Surrogate-model predictions

Formula	Space group	Case	Method	Binding energy of the complex (energy released on pairing) for (Te_O-O_i)⁶⁺ from Te_O⁴⁺ + O_i²⁺ [eV]
hafnium oxide (HfO2)	Pca2_1	complex formed by an O self-interstitial and Te replacing O	ML-predicted hybrid DFT (HSE06)	1.62